Properties predicted by machine learning for known or invented materials (not first-principles results)

RbNdSe2(10-11) covered by Ag3AsS4(010) by ML-r2SCAN+rVV10 with HSE06 band edges (remark: 4f levels left out) -> valence band offset (film relative to the substrate) -0.2 eV
Ag14ZnN (No. 38) by ML-DFT (r2SCAN) -> Drude plasma energy ħΩ_p 4.9 eV
melt-quenched amorphous Zn-Ga-Ge-O (cation ratio Zn:Ga:Ge = 53:24:23) by ML-r2SCAN+rVV10 (remark: a learned potential made the glass) -> energy of formation ΔE_f -1.7 eV atom⁻¹
VTe2–monolayer BiOI interface by ML-r2SCAN+rVV10 -> unrelaxed work of separation W_sep 0.2 J/m²
Sr3Ir4Ga2 (No. 12) by ML-DFT (r2SCAN) -> Drude plasma energy ħΩ_p 2.7 eV
Ra3HfSn2O9 (No. 164), T = 300 K by ML-DFT (r2SCAN) -> κ_lat without phonon-isotope scattering 7 W/mK
Ti3Zn21Ir7N23 (I4/m) by ML-DFT (r2SCAN) -> estimated band-gap energy 0.0 eV
CuZn16Sn15Sb16As16 (No. 1) by ML-r2SCAN+rVV10 -> bulk modulus B 57 GPa
GaAsSb (Sb content 31.25%)/InAsP (P content 6.25%) heterojunction, (110) orientation, at the in-plane lattice constant of InP by ML-HSE06 with spin–orbit coupling (remark: this method failed a lab check) -> conduction band offset (second layer relative to the first layer) -0.3 eV
HfGe2N4(001) surface (No. 62) by ML-DFT (r2SCAN) -> E_surf 1.4 J/m²
LiGeO2·H2O (P21/c) by ML-r2SCAN+rVV10 -> conduction-band effective mass 1.1 m0
Rb4YNp3S8(01-12) surface (No. 166) by ML-r2SCAN+rVV10 -> E_surf 0.6 J/m²
Os(0001)–monolayer Bi2Se3 interface by ML-r2SCAN+rVV10 with HSE06 band edges (remark: this method failed a lab check) -> Schottky barrier to the conduction band -0.7 eV
melt-quenched amorphous Si-B-Al-Na-O (cation ratio Si:B:Al:Na = 59:31:7:3) by ML-r2SCAN+rVV10 (remark: a learned potential made the glass) -> energy of formation ΔE_f -2.8 eV atom⁻¹
Er2O2(CN2) (No. 164), (01-11) surface plane, from the bulk band edges by ML-hybrid DFT (HSE06) (remark: 4f levels left out) -> IP 6.6 eV
interface between Au3In and ZnSe(001) by ML-r2SCAN with HSE06 band edges (remark: this method failed a lab check) -> Schottky barrier to the conduction band 1.1 eV